- crystalline TaZrC2 on amorphous Al2O3 with 2 O/nm² between them: ML-r2SCAN (remark: a learned potential made the glass) unrelaxed work of separation 3.09 J/m2
- TiRe gate on amorphous ZrO₂: ML-r2SCAN (remark: a learned potential made the glass) unrelaxed work of separation 4.01 J/m2
- Al3Sr on amorphous HfO2 with 7 O/nm² between them: ML-r2SCAN (remark: a learned potential made the glass) unrelaxed work of separation 2.88 J/m2
- Ir₃Ta gate on amorphous ZrO₂, with 2 O/nm² at the interface: ML-r2SCAN (remark: a learned potential made the glass) unrelaxed work of separation 3.32 J/m2